Estimated by a model fitted to DFT

formula; theory; remark; result
film of orthorhombic Ni2Si(001) on cubic Rb2Te(111); estimated r²SCAN+rVV10; this method failed a lab check: work of separation; ideal work of separation (W_sep) 0.7 J/m^2
Pnnm PtGe2(110) on P4mm BaTiO3(110); estimated r²SCAN+rVV10; this method failed a lab check: work of separation; ideal work of separation (W_sep) 1.12 J/m^2
R-3 BaSnF6(01-12) on Fm-3m TbN(100); estimated r²SCAN+rVV10; -; ideal work of separation (W_sep) 1.13 J/m^2
film of hexagonal YCu5(11-21) on tetragonal Ba2HfS4(110); estimated r²SCAN+rVV10; this method failed a lab check: work of separation; ideal work of separation (W_sep) 1.27 J/m^2
Pm-3m TiRe(110) on Pbcm TlF(100); estimated r²SCAN+rVV10; this method failed a lab check: work of separation; ideal work of separation (W_sep) 0.91 J/m^2
film of trigonal PtSe2(0001) on tetragonal ZnF2(100); estimated r²SCAN+rVV10; this method failed a lab check: work of separation; ideal work of separation (W_sep) 0.32 J/m^2
film of cubic Fe(110) on cubic GaP(110); estimated r²SCAN+rVV10; this method failed a lab check: work of separation; ideal work of separation (W_sep) 2.49 J/m^2
film of cubic KMgH3(110) on orthorhombic Na3AgO2(110); estimated r²SCAN+rVV10; -; ideal work of separation (W_sep) 0.74 J/m^2
film of hexagonal AuSn(10-10) on tetragonal VNi3(101); estimated r²SCAN+rVV10; -; ideal work of separation (W_sep) 3.18 J/m^2
Cc Ga2Se3(010) on F-43m YNiSb(110); estimated r²SCAN+rVV10; -; ideal work of separation (W_sep) 1.46 J/m^2
Pm-3m ThTe(100) on F-43m BeTe(110); estimated r²SCAN+rVV10; this method failed a lab check: work of separation; ideal work of separation (W_sep) 2.09 J/m^2
film of rhombohedral RbLuS2(0001) on monoclinic BaO2H2(001); estimated r²SCAN+rVV10; -; ideal work of separation (W_sep) 0.49 J/m^2
film of cubic ZrRu(100) on orthorhombic LaAsTe(001); estimated r²SCAN+rVV10; this method failed a lab check: work of separation; ideal work of separation (W_sep) 2.45 J/m^2
film of trigonal PdTe2(0001) on cubic DyH2(111); estimated r²SCAN+rVV10; -; ideal work of separation (W_sep) 1.47 J/m^2
film of rhombohedral NaErS2(0001) on cubic SrCl2(110); estimated r²SCAN+rVV10; -; ideal work of separation (W_sep) 0.52 J/m^2
I4/mcm Ni2B(211) on P4/nmm PrOI(001); estimated r²SCAN+rVV10; this method failed a lab check: work of separation; ideal work of separation (W_sep) 0.41 J/m^2
C2/m TaAs2(10-1) on P63/mmc Ti3Al(20-21); estimated r²SCAN+rVV10; -; ideal work of separation (W_sep) 3.36 J/m^2
Fm-3m CrN(100) on R-3m B(10-11); estimated r²SCAN+rVV10; -; ideal work of separation (W_sep) 2.71 J/m^2
film of cubic PrN(100) on cubic ZnAl2O4(100); estimated r²SCAN+rVV10; -; ideal work of separation (W_sep) 1.97 J/m^2
film of orthorhombic V3B4(001) on cubic TbNiSb(100); estimated r²SCAN+rVV10; this method failed a lab check: work of separation; ideal work of separation (W_sep) 3.07 J/m^2
film of monoclinic CoGe(100) on hexagonal Hf(10-11); estimated r²SCAN+rVV10; -; ideal work of separation (W_sep) 4.7 J/m^2
film of cubic LaMg3(110) on orthorhombic V3B4(001); estimated r²SCAN+rVV10; -; ideal work of separation (W_sep) 2.88 J/m^2
film of rhombohedral ZrCl2(0001) on cubic ZrOS(100); estimated r²SCAN+rVV10; -; ideal work of separation (W_sep) 0.29 J/m^2
Zr(0001) on Sn-ended SrSnO3(010) (orthorhombic perovskite structure); estimated r²SCAN+rVV10; this method failed a lab check: a work of adhesion's change between two substrates; separation work 5.32 J/m^2
film of tetragonal TiH2(101) on cubic Rh(100); estimated r²SCAN+rVV10; -; ideal work of separation (W_sep) 4.35 J/m^2
film of hexagonal Cr2AlC(0001) on cubic K(111); estimated r²SCAN+rVV10; -; ideal work of separation (W_sep) 1.14 J/m^2
film of monoclinic MoO2(10-1) on cubic BAs(110); estimated r²SCAN+rVV10; this method failed a lab check: work of separation; ideal work of separation (W_sep) 2.68 J/m^2
Im-3m W(111) on Fd-3m TiW(100) [bcc (100)]; estimated r²SCAN+rVV10; -; ideal work of separation (W_sep) 5.19 J/m^2
film of monoclinic YTaO4(001) on orthorhombic CdP2(100); estimated r²SCAN+rVV10; -; ideal work of separation (W_sep) 0.76 J/m^2
Imm2 Cu2SnTe3(010) on R-3m RbDyO2(10-14); estimated r²SCAN+rVV10; this method failed a lab check: work of separation; ideal work of separation (W_sep) 0.49 J/m^2
film of cubic Co2FeAl(100) on cubic LaTe(100); estimated r²SCAN+rVV10; -; ideal work of separation (W_sep) 2.38 J/m^2
film of tetragonal CoGa3(111) on tetragonal KInTe2(100); estimated r²SCAN+rVV10; this method failed a lab check: work of separation; ideal work of separation (W_sep) 0.69 J/m^2